Machine-learning estimates, not calculations

Within ML-estimated r2SCAN+rVV10, P63/mmc TiSe(10-10) on F-43m CuCl(110) (remark: this method failed a lab check: work of separation) is found to have a work of separation of 0.25 J/m².
Within ML-estimated r2SCAN+rVV10, rhombohedral perovskite LaCuO3(10-14)/body-centered cubic Ta(110) is found to have a work of separation of 5.89 J/m².